Note: every value here is a machine-learned estimate of the named method's result; none was calculated or measured. Some random noise has been added.

Note that the ML-r2SCAN work of separation (relaxed, with the impurity staying on whichever surface gives the lower energy) for Bi(0001) in contact with wurtzite-type GaN(10-10) across an interface containing H at an areal density of 9.9 nm^-2 (remark: not checked against measurements) is 0.1 J/m².
ML-r2SCAN+rVV10 relaxed separation work (lower of the values for leaving the impurity on the film or on the substrate) for a layer of W(110) on a substrate of ScB2(10-11) (aluminium diboride structure) with S at 1/4 monolayer coverage sandwiched between them (remark: this method has passed no lab check, and failed one on pairs that react): about 1.9 J/m2.
Question: For Ir(111) on Al-ended Ti3AlC2(0001) (312 MAX structure) with 0.22 ML of H between them (remark: this method has passed no lab check, and failed one on pairs that react), what is the work of separation (relaxed, with the impurity staying on whichever surface gives the lower energy) in ML-r2SCAN+rVV10? Answer: about 4.26 J/m2.
For the TiN(001)/Ta2C(01-12) (anti-CdI2 structure) interface after the addition of 8.8e14 B atoms per square centimetre (remark: not checked against measurements), the separation energy per unit area (after relaxation, impurity kept on the side that minimizes the energy) at the ML-r2SCAN level of theory is about 1.74 J/m2.
The relaxed work of separation (cost per unit area of detaching the film, with the impurity on the more favourable face) that ML-r2SCAN+rVV10 assigns to Ni(001) on Mg-ended KMgF3(001) (cubic perovskite structure) with a sheet density of 6.4e14 Ti atoms per cm² between them (remark: this method failed a lab check: a work of adhesion's change between two substrates) is 1.19 J/m2.
What does ML-r2SCAN give for the relaxed film-substrate work of separation of Ta-ended tungsten carbide-type TaN(0001) covered first with a sheet density of 1.2e15 F atoms per cm² and then with Rh(111) (remark: not checked against measurements)? 0.06 J/m2.
